Estimated by a model fitted to DFT

Calculations on Rh(100)/Zr5Si3(0001) with estimated r²SCAN+rVV10 yield a work of separation of 5.1 J/m².
Calculations on TmNiSb(110)/Ba2CaWO6(112) with estimated r²SCAN+rVV10 yield a work of separation of 1.8 J/m².